- CaRe2Ag3O12F5 in P-1: ML-DFT-r2SCAN Curie Weiss temperature -13 K
- NbB2(10-11) (P6/mmm)/YNiSb(110) (F-43m): ML-r2SCAN+rVV10 with HSE06 band edges (remark: this method failed a lab check) hole barrier 0.25 eV